Estimates from a network trained on simulations for materials that may not exist (not simulated directly).

* monoclinic Bi1 K2 S4 Y1 (P21): ML-r2SCAN + spin-orbit coupling conduction spin splitting 96.8 meV
* hexagonal Nd1 O3 Tl1 (P63/mmc): ML-r2SCAN + spin-orbit coupling conduction spin splitting 0.0 meV
* monoclinic Cl1 H17 N15 O1 (P21): ML-r2SCAN + spin-orbit coupling conduction spin splitting 0.0 meV
* hydrochlorothiazide form I (C7H8ClN3O4S2): ML-r2SCAN + spin-orbit coupling conduction spin splitting 0.0 meV
* Rb3PaO4 (Cmmm): ML-r2SCAN + spin-orbit coupling conduction spin splitting 0.0 meV
* triclinic Ba2 Ge3 O9 Zn1 (P-1): ML-r2SCAN + spin-orbit coupling conduction spin splitting 0.0 meV
* monoclinic Ca2 Ge5 N8 (P21): ML-r2SCAN + spin-orbit coupling conduction spin splitting 0.0 meV
* tetragonal Br5 Cd1 K2 Rb1 (I4/mcm): ML-r2SCAN + spin-orbit coupling conduction spin splitting 0.0 meV